ML-DFT-r2SCAN predicts that Ag₂SiS₃ (space group P2₁/c) has an electronic permittivity by r2SCAN of 5.9.

ML-DFT-r2SCAN gives CsGaH4 (space group Pnma) an electronic permittivity by r2SCAN of 2.6.

ML-DFT-r2SCAN predicts that Cd5TeS4 (space group I-4m2) has an electronic permittivity by r2SCAN of 6.0.

ML-DFT-r2SCAN predicts that Ca2AgSbO6 (space group P21/m) has an electronic permittivity by r2SCAN of 6.5.

ML-DFT-HSE06 predicts that CoMnO₃ (space group P1̄) has an electronic permittivity of 6.5.

ML-DFT-r2SCAN gives Dy₃GaO₆ (space group Cmc2₁) an electronic permittivity by r2SCAN of 3.9.

ML-DFT-r2SCAN predicts that Ac₂UAs₂N₂ (space group C2/m) has an electronic permittivity by r2SCAN of 12.

ML-DFT-r2SCAN predicts that MgAsO₃ (space group P1̄) has an electronic permittivity of 3.1.

ML-DFT-HSE06 gives Hg₂SnSe₄ (space group I4̄) an electronic permittivity of 9.

ML-DFT-HSE06 gives SrCuAlSi₂S₇ (space group P3₁) an electronic permittivity of 4.9.

ML-DFT-HSE06 predicts that Ca₆Sb₈Cl₉O₁₂F₃ (space group P3m1) has an electronic permittivity of 3.7.

ML-r2SCAN and r2SCAN+rVV10 gives Al₈Zn₈As₇PSe₈ (space group R3c) an electronic permittivity of 7.2.

ML-DFT-HSE06 gives Ti3Fe10O19 (space group P1) an electronic permittivity of 5.9.

ML-r2SCAN and r2SCAN+rVV10 predicts that Rb₂In₂Sb₂O (space group C2/m) has an electronic permittivity of 7.8.

ML-DFT-HSE06 predicts that Li₃Mg₂RuO₆ (space group C2/m) has an electronic permittivity of 4.2.

ML-DFT-HSE06 predicts that Sr₂YScS₅ (space group R3̄) has an electronic permittivity of 5.2.

ML-r2SCAN+U predicts that Sr₂RhPO₆ (space group I4/m) has an electronic permittivity of 5.2.

ML-DFT-HSE06 gives BiInSe₃ (space group Ama2) an electronic permittivity of 9.

ML-HSE06, on the structure from r2SCAN gives Cd₂Te₃O₈ (space group C2/c) an electronic permittivity in HSE06 of 3.9.

ML-HSE06+D3 predicts that FeSbOSe₂ (space group C2/m) has an electronic permittivity of 12.

ML-DFT-HSE06 predicts that Ba3Sn2S7 (space group P21/c) has an electronic permittivity of 4.7.

ML-DFT-r2SCAN predicts that Ga3Al5O12 (space group P-1) has an electronic permittivity of 3.3.

ML-r2SCAN+U and HSE06 gives MgNi2S9O27 (space group C2221) an electronic permittivity of 2.5.

ML-DFT-HSE06 predicts that Fr₃AcSc₂Se₆ (space group R3m) has an electronic permittivity of 5.4.

ML-r2SCAN+U and HSE06 predicts that V₂BrClF₄ (space group P2/m) has an electronic permittivity of 3.1.

ML-DFT-r2SCAN gives CaThGe₃O₉ (space group R3̄) an electronic permittivity by r2SCAN of 3.8.

ML-DFT-HSE06 gives Li₂TiS₃ (space group Cmc2₁) an electronic permittivity of 5.1.

ML-DFT-r2SCAN predicts that Fr2PbHfO4 (space group R-3m) has an electronic permittivity by r2SCAN of 4.2.

ML-DFT-PBEsol predicts that Mg₅Cd₆B₄O₁₇ (space group Cmc2₁) has an electronic permittivity of 4.0.

ML-DFT-r2SCAN gives Cs₂SbF₅ (space group Cmcm) an electronic permittivity of 2.3.

ML-DFT-HSE06 gives ZnIrNbO6 (space group P42nm) an electronic permittivity of 7.6.

ML-DFT-HSE06 predicts that Y₄P₂Se₂S (space group C2/m) has an electronic permittivity of 7.6.